Estimated by a model fitted to DFT

F-43m AlP(111)B on P3121 BaZnO2(10-10)
functional: estimated r2SCAN+rVV10
separation work: 1.22 J/m^2